* Mg4Zn3Nb2O12 in C2/c: ML-r²SCAN effective mass (holes) 3.01 m₀
* (NH4)2P8O4F4 in P-4, no. 81: ML-r2SCAN+rVV10 effective mass (holes) 3.08 m₀
* C11H13YN2O in P-1, no. 2: ML-r2SCAN+rVV10 effective mass (holes) 6.3 m₀
* BiPS4 (bismuth thiophosphate) in P21/c, no. 14: ML-r2SCAN+rVV10 effective mass (holes) 1.90 m₀
* Th2Mo2O7 in Fd-3m, no. 227: ML-r2SCAN+U effective mass (holes) 3.3 m₀
* Ga2P2HCl in P4/mmm, no. 123: ML-r2SCAN+rVV10 effective mass (holes) 0.55 m₀
* Sr2Ti6O11N2 in C2/m, no. 12: ML-r²SCAN effective mass (holes) 5.1 m₀
* Dy14MgZrSe6S18 in C2, no. 5: ML-r²SCAN effective mass (holes) 1.09 m₀
* Li2CeUTe4 in P2/m, no. 10: ML-r2SCAN+rVV10 effective mass (holes) 2.86 m₀
* Ca5Fe2(CO3)8 in P1, no. 1: ML-r²SCAN effective mass (holes) 30.6 m₀
* CaMn2In6I24 in C2/m, no. 12: ML-r2SCAN+U+rVV10 effective mass (holes) 3.9 m₀
* K2NaAgF6 in Fm-3m, no. 225: ML-r²SCAN effective mass (holes) 6.2 m₀